Estimated by a model fitted to DFT

[surrogate HSE06] crystalline InGaZnO4, with Ga and Zn ordered in rows, Be_Zn substitutional defect in the first coordination shell of the V_Ga defect: equilibrium binding energy at the valence band's top = 0.83 eV
[ML-estimated HSE06] zinc-blende GaP (F-43m), interstitial sodium beside an As_Ga substitution: binding energy with the Fermi level at the valence band's top = -0.81 eV
[surrogate HSE06] wurtzite AlN, Zn on Al's site next to interstitial O (remark: shallow levels aren't counted): transition level above valence band (+1/0) = 0.47 eV
[ML-predicted HSE06] monoclinic ZrO2, Cl_i interstitial paired with a hydrogen interstitial: pair binding energy (Cl_i(-1) + H_i(-1) → Cl_i–H_i(-2)) = 0.11 eV
[surrogate HSE06] periclase (MgO), magnesium vacancy beside yttrium at a magnesium site: binding energy (positive if they attract) (Y_Mg(+1) + v_Mg(-2) → Y_Mg–v_Mg(-1)) = 1.12 eV
[ML-predicted HSE06] HfZrO4 (Pc), Ca on Hf's site next to La on Hf's site, an ordered alloy (remark: shallow levels aren't counted): energy of the 0/-1 transition above the valence band top = 0.94 eV
[ML-estimated HSE06] germanium, extra, interstitial Be atom next to an extra, interstitial Ge atom: binding energy, neutral complex from neutral partners = 1.55 eV
[estimated HSE06] zinc-blende InP, N(i) [+2]: activation energy for migration = 1.64 eV
[surrogate HSE06] monoclinic HfO2, N_O-K_i pair: binding energy, neutral complex from neutral partners = 4.36 eV
[ML-estimated HSE06] bixbyite Y2O3, chlorine atom occupying an oxygen site paired with a hydrogen interstitial (remark: shallow levels aren't counted): ε(-1/-2) measured down from the conduction band edge = 0.09 eV
[surrogate HSE06] c-In2O3, Ag in place of one In atom paired with Si replacing an In atom (remark: shallow levels aren't counted): ε(+2/+1) referenced to the valence band edge = 0.33 eV
[ML-HSE06] cubic Sc2O3 (Ia-3), one I atom in place of a host O atom next to Mn on the Sc sublattice: complex binding energy for total charge +4 = -0.29 eV
[estimated HSE06] monoclinic Ga2O3, one Al atom in place of a host Ga atom with K occupying one Ga site as its nearest neighbour: stabilization energy of the pair in Al_Ga(0) + K_Ga(0) → Al_Ga–K_Ga(0) = 0.24 eV
[ML-r2SCAN] NiSi (Pnma), B hopping via vacancies, orthorhombic, on Ni's site, paired with a vacancy of Ni: migration barrier = 1.77 eV
[ML-r2SCAN] diamond, B_int carrying total charge +3: migration enthalpy = 1.21 eV
[ML-estimated r2SCAN] GaN, interstitially diffusing Ti [0], wurtzite: migration barrier = 1.79 eV
[surrogate HSE06] 3C-SiC, B on C's site next to Sn on Si's site: binding energy (positive if they attract) (B_C(0) + Sn_Si(0) → B_C–Sn_Si(0)) = 0.45 eV
[surrogate HSE06] 2H-WSe2 (P63/mmc), complex of nitrogen substituting for selenium and a fluorine interstitial: reaction energy gain for N_Se(0) + F_i(-1) + h⁺ → N_Se–F_i(0) = 0.3 eV
[estimated r2SCAN] LiTaO3 (R3c), migration of interstitial hydrogen, rhombohedral, charge -1: hopping barrier for long-range diffusion = 0.76 eV
[estimated HSE06] rutile TiO2, one Ni atom in an interstitial position adjacent to Fe occupying one Ti site: reaction energy gain for Fe_Ti(0) + Ni_i(+2) → Fe_Ti–Ni_i(+2) = 0.3 eV
[ML-HSE06] hexagonal La2O3 (P-3m1), C on La's site next to Ta on La's site: binding energy for C_La(-5) + Ta_La(0) → C_La–Ta_La(-5) = 1.52 eV
[ML-estimated HSE06] rhombohedral LaAlO3, iron at a lanthanum site paired with iron at a lanthanum site (remark: shallow levels aren't counted): ε(+2/+1) referenced to the valence band edge = 0.5 eV
[ML-estimated HSE06] silicon, Mg_Si-Zn_Si pair: binding energy evaluated at mid-gap = 1.61 eV
[estimated HSE06] corundum (Al2O3), first-neighbour pair formed by substitutional La on the Al site and substitutional I on the O site: binding energy for all-neutral constituents = 0.94 eV
[ML-estimated HSE06] zinc-blende GaAs, interstitial Mn paired with the S-on-As substitution at nearest-neighbour distance: binding energy (positive if they attract) (S_As(+1) + Mn_i(+1) → S_As–Mn_i(+2)) = -0.23 eV
[ML-estimated r2SCAN] Cu, As on the Cu site paired with a Cu vacancy, fcc: diffusion barrier = 0.83 eV
[surrogate HSE06] rutile GeO2 (P42/mnm), nearest-neighbor pair of a V_Ge vacancy and Ta substituting for Ge (remark: shallow levels aren't counted): -2/-3 level, VBM-referenced = 1.78 eV
[ML-estimated HSE06] ZnTe (F-43m), Fe interstitial beside Al on the Zn site: binding energy with the Fermi level at the valence band's top = -0.48 eV
[estimated HSE06] β-Si3N4 (P63/m), hafnium atom occupying a silicon site beside a Br_N substitution (remark: shallow levels aren't counted): E(0/-1) − E_VBM = 4.59 eV
[ML-estimated HSE06] fluorite CaF2, Mg_Ca substitution next to sodium at a calcium site: association energy for Mg_Ca(0) + Na_Ca(0) → Mg_Ca–Na_Ca(0) = 0.42 eV
[estimated HSE06] zinc-blende AlAs (F-43m), interstitial H atom adjacent to substitutional La on the Al site: fixed-charge binding energy for La_Al(0) + H_i(-1) → La_Al–H_i(-1) = 0.27 eV
[surrogate r2SCAN] BeO (P63mc), titanium hopping via vacancies, wurtzite, on Be's site, paired with a vacancy of Be, charge 0: migration barrier = 2.31 eV